Calculated results with some random noise added

Within approximate HSE06 hybrid DFT, the Fe_Ga–Li_Ga center in alpha-GaN is found to have a binding energy of the complex for Fe_Ga[0] + Li_Ga[−2] ⇌ (Fe_Ga-Li_Ga)[−2] (positive if bound) of 0.22 eV. Within approximate HSE06 hybrid DFT, Al on Si's site next to N on Si's site in diamond cubic Si (space group Fd-3m) is found to have a binding energy of the complex for neutral defects (positive if bound) of 1.97 eV. Sn on Ge's site next to a vacancy of Si in zinc-blende SiGe (space group F-43m) (an ordered alloy) was studied in approximate HSE06 hybrid DFT (remark: Sn_Ge(0) can rearrange into a lower defect), where its binding energy of the complex for neutral defects (positive if bound) equals 0.87 eV. Within approximate HSE06 hybrid DFT, the Si_Hf–N_i center in baddeleyite-type HfO2 (remark: N_i can rearrange into a lower defect) is found to have a binding energy of the complex for Si_Hf[+1] + N_i[+3] + h⁺ ⇌ (Si_Hf-N_i)[+5] (positive if bound) of 2.81 eV. The Ca_Ga–N_O center in β-Ga2O3 was studied in approximate HSE06 hybrid DFT (remark: Ca_Ga–N_O(+1) has rearranged away from the named sites; the host may rearrange around Ca_Ga–N_O(+1)), where its binding energy of the complex for Fermi energy at mid-gap (positive if bound) equals 0.03 eV. Within approximate HSE06 hybrid DFT, the Hf_In–H_i center in InGaZnO4 (space group P2/m) (alloy in an ordered configuration) is found to have a binding energy of the complex for Fermi energy at the valence band edge (positive if bound) of 0.02 eV. The P_In–Zn_In center in cubic InP (space group F-43m) was studied in approximate HSE06 hybrid DFT, where its binding energy of the complex for P_In[0] + Zn_In[−1] ⇌ (P_In-Zn_In)[−1] (positive if bound) equals 0.23 eV.